Estimates for ideal, clean interfaces

{"formula": "Ti₂O(101̄0) (P3̄m1)/Ag₂SO₄(001) (Fddd) interface", "xc": "ML-predicted r2SCAN+rVV10", "remark": "this method failed a lab check: work of separation", "interface separation energy [J/m²]": 3.41}
{"formula": "Fe(110) coating on Ti-terminated Ti₅Si₃(0001)", "xc": "ML-predicted r2SCAN+rVV10", "remark": "this method has passed no lab check, and failed one on pairs that react", "work of interfacial separation per unit area [J/m²]": 4.16}
{"formula": "PtSe₂(0001) (P3̄m1)/ThNiSn(110) (F4̄3m) interface", "xc": "ML-predicted r2SCAN+rVV10", "remark": "this method failed a lab check: work of separation", "interface separation energy [J/m²]": 1.47}
{"formula": "P-3m1 SiTe2(01-11) on Im-3m Fe(110)", "xc": "ML-predicted r2SCAN+rVV10", "interface separation energy [J/m²]": 2.82}
{"formula": "ZrNi₃(101̄0) (P6₃/mmc)/TiC(100) (Fm3̄m) interface", "xc": "ML-predicted r2SCAN+rVV10", "interface separation energy [J/m²]": 3.24}
{"formula": "AlAs(111)A (F4̄3m)/Mg₃Sb₂(0001) (P3̄m1) interface", "xc": "ML-predicted r2SCAN+rVV10", "interface separation energy [J/m²]": 1.1}
{"formula": "ScPt(111) (Pm3̄m)/Co₂MnSi(110) (Fm3̄m) interface", "xc": "ML-predicted r2SCAN+rVV10", "interface separation energy [J/m²]": 3.29}
{"formula": "Sr₂Sn(001) (Pnma)/Rh₂O₃(100) (Pbcn) interface", "xc": "ML-predicted r2SCAN+rVV10", "interface separation energy [J/m²]": 2.63}